To the reader: each result here is what a machine-learned model estimates the named functional would give, not a calculation or measurement. Some random noise has been added.

Entry for the Be3AsV complex in germanium: ML-predicted HSE06 total binding energy (energy released on assembling the neutral cluster from isolated neutral defects) = 3.6 eV.
Property: segregation energy (energy change on moving the dopant from inside the semiconductor to its most stable interface site); system: the S interstitial at the interface between amorphous Lu0.8Nb0.2O1.7 and Ge(001) (remark: an idealized interface; a learned potential made the glass); ML-predicted r2SCAN value: -2.38 eV.
At the ML-predicted r2SCAN level, the interface segregation energy (lowest-energy interface site minus semiconductor bulk site) for substitutional Bi at the amorphous In0.9P0.1O1.6/Si(001) interface (remark: an idealized interface; a learned potential made the glass) is -0.7 eV.
In this work, the bulk-to-interface transfer energy (dopant energy at the best interface site minus that in the semiconductor) for interstitial Sc at the Y2Au (relaxed from COD 2018284)/SiGe(001) interface (remark: an idealized interface) at the ML-predicted r2SCAN level is -1.8 eV.
ML-predicted r2SCAN+rVV10 predicts the film-substrate work of separation (including relaxation, with the impurity remaining on the surface where it is more stable) for the CuPd(110)/PdCoO2(01-12) (delafossite structure) interface after the addition of 7.7 atoms of F per square nanometre (remark: this method has passed no lab check, and failed one on pairs that react) to be 1.62 J/m².
Note that the ML-predicted r2SCAN segregation energy (final minus initial energy as the dopant leaves the semiconductor interior for the best interface site) for an extra Ni atom between lattice sites at the junction of Nb and Si(110) (remark: an idealized interface) is -1.9 eV.
